C12H8AgN3O5 (space group P-1) / ML-HSE06 hybrid DFT / estimated band-gap energy 3.0 eV
AgGe2SbTe4 (space group P-1) / ML-GW (G₀W₀@r2SCAN) / estimated band-gap energy 0.6 eV
SrZn2F7 (space group Cmmm) / ML-HSE06 hybrid DFT / estimated band-gap energy 0.0 eV
As2Cl4 (space group P-1) / ML-HSE06 hybrid DFT / estimated band-gap energy 3.1 eV
LaGaGe (space group I41md) / ML-HSE06 hybrid DFT / estimated band-gap energy 0.0 eV
K2HfSeS2 (space group P21/m) / ML-HSE06 hybrid DFT / estimated band-gap energy 2.3 eV
Pb15MnO16 (space group Cm) / ML-HSE06+D3 / estimated band-gap energy 2.2 eV
ThOS (space group P4/nmm) / ML-HSE06 hybrid DFT / estimated band-gap energy 2.0 eV
SnNi(TeO3)2 (space group Cmc21) / ML-HSE06 hybrid DFT / estimated band-gap energy 3.4 eV
K2ZnBr4 (space group P21/m) / ML-HSE06 hybrid DFT / estimated band-gap energy 5.0 eV
TaAl2V2InRh2 (space group P63/mmc) / ML-HSE06 hybrid DFT / estimated band-gap energy 0.0 eV
In3BiN4 (space group P-1) / ML-HSE06 hybrid DFT / estimated band-gap energy 1.2 eV
Zn7SrCaSi12O15(CN2)6N8 (space group P1) / ML-PBE0 / estimated band-gap energy 5.6 eV
LiY2Tl3SnBr12 (space group P312) / ML-HSE06 hybrid DFT / estimated band-gap energy 3.9 eV
Ba4Mn2GePdO12 (space group R-3m) / ML-HSEsol / estimated band-gap energy 2.8 eV
FrErNb6Br18 (space group P-31c) / ML-HSE06 hybrid DFT (remark: 4f levels left out) / estimated band-gap energy 1.4 eV
Yb2AlAsO6 (space group C2/m) / ML-HSE06 hybrid DFT / estimated band-gap energy 0.3 eV
Li9Rh3Cl2F28 (space group P1) / ML-HSE06 hybrid DFT / estimated band-gap energy 2.3 eV
Sn7O8N4 (space group P1) / ML-GW (G₀W₀@r2SCAN) / estimated band-gap energy 2.2 eV
Sr16Ca8HfSn3O32 (space group R-3) / ML-HSE06 hybrid DFT / estimated band-gap energy 4.7 eV
BeB2ON2 (space group Cmc21) / ML-HSE06 hybrid DFT / estimated band-gap energy 7.6 eV
La2InTe (space group Fm-3m) / ML-HSE06 hybrid DFT / estimated band-gap energy 0.0 eV
TbPdP (space group Pnma) / ML-HSE06 hybrid DFT (remark: 4f levels left out) / estimated band-gap energy 0.0 eV
NaLiSnO3 (space group C2/m) / ML-HSE06 hybrid DFT / estimated band-gap energy 4.8 eV